{"compound": "Pmc21 AlInN2(110) [wurtzite (10-10)] on R-3m RbHoS2(0001)", "method": "ML-r2SCAN+rVV10", "remark": "this method failed a lab check", "W_sep [J/m^2]": 0.34}
{"compound": "R32 Ni3Se2(01-12) on a Pnma Na2S5(110) substrate", "method": "ML-r2SCAN+rVV10", "remark": "this method failed a lab check", "W_sep [J/m^2]": 0.47}
{"compound": "Pnma NiSi(001) on P41212 TeO2(101)", "method": "ML-r2SCAN+rVV10", "remark": "this method failed a lab check", "W_sep [J/m^2]": 1.90}
{"compound": "R-3c Ti2O3(01-12) on Pnma GeSe(001)", "method": "ML-r2SCAN+rVV10", "remark": "this method failed a lab check", "W_sep [J/m^2]": 0.80}
{"compound": "P4_2/mnm SnO2(110) on a Fm-3m Ag(111) substrate", "method": "ML-r2SCAN+rVV10", "remark": "this method failed a lab check", "W_sep [J/m^2]": 1.35}
{"compound": "P4_12_12 TeO2(110) on a Cmce LaOS(201) substrate", "method": "ML-r2SCAN+rVV10", "remark": "this method failed a lab check", "W_sep [J/m^2]": 0.84}
{"compound": "Pm-3m ZrRh3(100) on a Fm-3m MgS(100) substrate", "method": "ML-r2SCAN+rVV10", "remark": "this method failed a lab check", "W_sep [J/m^2]": 1.93}
{"compound": "R-3m MoB2(10-14) on P-4m2 InGaAs2(100) [zincblende (110)], fit 2", "method": "ML-r2SCAN+rVV10", "remark": "this method failed a lab check", "W_sep [J/m^2]": 1.59}
{"compound": "I4_1md TaP(001) on an I-42d CuGaS2(110) substrate", "method": "ML-r2SCAN+rVV10", "remark": "this method failed a lab check", "W_sep [J/m^2]": 2.84}
{"compound": "Fm-3m NdS(100) on a Fm-3m ScSe(100) substrate", "method": "ML-r2SCAN+rVV10", "remark": "this method failed a lab check", "W_sep [J/m^2]": 0.86}
{"compound": "Fd-3m Si(111) on P-4m2 Si3Ge(110) [diamond structure (100)]", "method": "ML-r2SCAN+rVV10", "remark": "this method failed a lab check", "W_sep [J/m^2]": 2.69}
{"compound": "F-43m GaN(111)A on P-6m2 InSe(0001)", "method": "ML-r2SCAN+rVV10", "remark": "this method failed a lab check", "W_sep [J/m^2]": 0.82}
{"compound": "Pnma SrCaSi(100) on a P3_121 GaPO4(0001) substrate, lattice match 2", "method": "ML-r2SCAN+rVV10", "remark": "this method failed a lab check", "W_sep [J/m^2]": 3.10}
{"compound": "Pnma PdGe(101) on a R-3c InF3(0001) substrate", "method": "ML-r2SCAN+rVV10", "remark": "this method failed a lab check", "W_sep [J/m^2]": 0.74}
{"compound": "P-4m2 InGaSb2(100) [zincblende (110)] on a P4/mmm Ba2Nb5O9(001) substrate, lattice match 2", "method": "ML-r2SCAN+rVV10", "remark": "this method failed a lab check", "W_sep [J/m^2]": 0.75}
{"compound": "P6/mmm SrPd5(0001) on a P6_3/mmc C(0001) substrate", "method": "ML-r2SCAN+rVV10", "remark": "this method failed a lab check", "W_sep [J/m^2]": 0.92}
{"compound": "Pm-3m CsCl(110) on a F-43m InSb(110) substrate", "method": "ML-r2SCAN+rVV10", "remark": "this method failed a lab check", "W_sep [J/m^2]": 0.26}
{"compound": "Im-3m Nb(110) on an I-42d CuInS2(110) substrate", "method": "ML-r2SCAN+rVV10", "remark": "this method failed a lab check", "W_sep [J/m^2]": 2.73}
{"compound": "Pm-3m LaZn(111) on R-3 Zn2SiO4(11-20)", "method": "ML-r2SCAN+rVV10", "remark": "this method failed a lab check", "W_sep [J/m^2]": 2.44}
{"compound": "R-3m Bi2GeTe4(0001) on a F-43m BAs(110) substrate", "method": "ML-r2SCAN+rVV10", "remark": "this method failed a lab check", "W_sep [J/m^2]": 0.28}
{"compound": "Cmce CoGe2(110) on a P-43m Cu3NbS4(110) substrate", "method": "ML-r2SCAN+rVV10", "remark": "this method failed a lab check", "W_sep [J/m^2]": 1.31}
{"compound": "Im-3m Ta(110) on F-43m AlAs(100)", "method": "ML-r2SCAN+rVV10", "remark": "this method failed a lab check", "W_sep [J/m^2]": 3.00}
{"compound": "Ibam Ba2ZnAs2(110) on a R-3m LaCuO2(01-12) substrate", "method": "ML-r2SCAN+rVV10", "remark": "this method failed a lab check", "W_sep [J/m^2]": 0.60}
{"compound": "Fm-3m ScSe(100) on a Fm-3m ZrO2(110) substrate", "method": "ML-r2SCAN+rVV10", "remark": "this method failed a lab check", "W_sep [J/m^2]": 1.29}